# Values estimated by a neural network for real and hypothetical materials (not simulated directly)

MgBeSi2As2Se2 (C2/m) by ML-r2SCAN → mean lattice thermal conductivity with one isotope of each element at 300 K by the Boltzmann equation in r2SCAN 17.6 W/(m K)
ZnGa4Sb4Te (R3m) by ML-r2SCAN → mean lattice thermal conductivity with one isotope of each element at 300 K by the Boltzmann equation in r2SCAN 15.9 W/(m K)
NaPrPdO3 (C2/m), at T = 300 K by ML-r2SCAN → isotopically pure lattice thermal conductivity 4.4 W/(m K)
BaAlSi4O3N5 (Cmc21), at T = 300 K by ML-r2SCAN → isotopically pure lattice thermal conductivity 3.7 W/(m K)
Na3AgTe2 (Pnma) by ML-r²SCAN+rVV10 → mean lattice thermal conductivity with one isotope of each element at 300 K by the Boltzmann equation in r2SCAN 0.61 W/(m K)
Sr2RhRuO8 (P1), temperature: 300 by ML-r2SCAN → mean lattice thermal conductivity with one isotope of each element at 300 K by the Boltzmann equation in r2SCAN 2.40 W/(m K)
MgAl4S7 (F-43m), at T = 300 K by ML-r²SCAN+rVV10 → isotopically pure lattice thermal conductivity 10.7 W/(m K)
TlSrSb3Te2O13 (P-31m), temperature: 300 by ML-r²SCAN+rVV10 → mean lattice thermal conductivity with one isotope of each element at 300 K by the Boltzmann equation in r2SCAN 4.1 W/(m K)